Rough figures, taken from calculations and perturbed at random

Q: What does approximate hybrid DFT (HSE06) give for the complex formed by an O substitutional on As and a Se substitutional on As in GaAs?
A: The binding energy (positive if they attract) (O_As(+1) + Se_As(+1) → O_As–Se_As(+2)) is 0.04 eV.

Task: estimate the approximate hybrid DFT (HSE06) result for the complex formed by a Be substitutional on Ga and a Ti substitutional on Ga in beta-Ga2O3.
Answer: binding energy (positive if they attract) (Be_Ga(0) + Ti_Ga(+1) → Be_Ga–Ti_Ga(+1)) 0 eV